Approximate values: calculated results with some random noise added.

We consider the In$_x$Ga$_{1-x}$Sb (x = 0.4375)/Al$_x$Ga$_{1-x}$Sb (x = 0.9375) heterojunction, pseudomorphic on Al$_{0.75}$Ga$_{0.25}$Sb(110), for which the approximate HSE06 with spin–orbit coupling band offset CBM(Al$_{0.9375}$Ga$_{0.0625}$Sb) − CBM(In$_{0.4375}$Ga$_{0.5625}$Sb) is about 0.5 eV.
As for B on C's site next to B on Si's site in 3C-SiC (F-43m), the E$_b$ for neutral pair from neutral constituents (isolated defects minus complex) with approximate hybrid DFT (HSE06) comes out at about 1.87 eV.
Evaluating the 3D migration energy barrier E$_m$ for diffusion of As-site Te via As vacancies in cubic AlAs (No. 216, zinc-blende, charge state 0) with approximate DFT (r2SCAN) gives about 3.05 eV.
If you need the Schottky barrier height for electrons for Pm-3m LaZn(110) on C2/c Ta2O5(100) (remark: this method failed a lab check: a barrier's change between two metals on one substrate), approximate r²SCAN+rVV10 with HSE06 band edges gives 0.47 eV.
The short answer is that the approximate hybrid DFT (HSE06) interface segregation energy E$_{seg}$ with respect to bulk Si for N in place of Ge or Si at the interface of Ge on Si(110) (1.59×10¹⁴ per cm²) (remark: another sort of site lies lower) is about -0.2 eV.
Our approximate r²SCAN+rVV10 with HSE06 band edges estimate of the band offset CBM(CdBr$_2$) − CBM(YOI) for a CdBr$_2$/YOI heterobilayer is about -1.29 eV.
Approximate hybrid DFT (HSE06) predicts the E$_b$ for neutral pair from neutral constituents (isolated defects minus complex) for the Sc–F complex (Sc$_{Ga}$–F$_{i}$) in α-GaN (remark: Sc_Ga–F_i can rearrange into a lower defect; F_i can rearrange into a lower defect) to be about 0.3 eV.
For the interface segregation energy E$_{seg}$ with respect to bulk Si for an interfacial Ga_Ge or Ga_Si defect in the Si$_{0.5}$Ge$_{0.5}$/Si(001) heterostructure (1.69×10¹⁴ atoms/cm²) (remark: the alloy is an ordered stand-in), the approximate DFT (r2SCAN) value is about -0.21 eV.
Result for the vacancy–H complex (Va$_{La}$–H$_{i}$) in rhombohedral AlLaO$_3$ (No. 167) (remark: the host may rearrange around v_La–H_i(0)), approximate hybrid DFT (HSE06) level, E$_b$ for neutral pair from neutral constituents (isolated defects minus complex): 6.78 eV.
Question: For substitutional Zn on Ge or Si sites at the Ge/Si$_{0.25}$Ge$_{0.75}$(001) interface (0.79×10¹⁴ atoms/cm²) (remark: the alloy is an ordered stand-in), what is the interface segregation energy E$_{seg}$ with respect to bulk Ge in approximate DFT (r2SCAN)? Answer: 0.0 eV.
Entry for Sc_Ga at the InAs/GaSb(001) interface (1.33×10¹⁴ atoms/cm²): approximate DFT (r2SCAN) shift in band alignment of InAs with respect to GaSb = -0.04 eV.
For diffusion of In-site Ca via In vacancies in cubic In$_2$O$_3$ (No. 206, bixbyite, charge state -4) (remark: The guest and the vacancy have formal charges of one sign, so they may repel, and be kept together only by the definition), the 3D migration energy barrier E$_m$ expected from approximate hybrid DFT (HSE06) is about 2.22 eV.
The short answer is that the approximate r²SCAN+rVV10 ideal work of separation (unrelaxed) for monolayer ZrSe2 on W(100) is 2.24 J/m².
In this work, the ΔE (substituting for As in bulk GaAs, relative to the main interface site) for C_As at the Al$_{0.5}$Ga$_{0.5}$As/GaAs(001) interface (1.56×10¹⁴ atoms/cm²) at the approximate DFT (r2SCAN) level is 0.19 eV.
If you need the metastable acceptor level (-/0) below E$_c$ for a H interstitial (H$_{i}$) in zircon (ZrSiO$_4$), approximate hybrid DFT (HSE06) gives 2.9 eV.
With the approximate hybrid DFT (HSE06) functional, the E$_b$ for neutral pair from neutral constituents (isolated defects minus complex) for the F–Ge complex (FO–GeGa) in β-Ga$_2$O$_3$ works out to 0.0 eV.
The approximate hybrid DFT (HSE06) result for the impurity segregation energy (interface minus bulk In$_{0.25}$Ga$_{0.75}$As) of Te in place of As at the interface of In0.25Ga0.75As on GaAs(001) (1.56×10¹⁴ per cm²) is 0.1 eV.
With approximate r²SCAN (VASP, relaxed), the change in electron Schottky barrier height for Sn for Si in plane 5 (site 1, with 4 Si as neighbours) at a contact of amorphous Ti0.50Si0.50 on Si, sample 1 is about 0.0 eV.
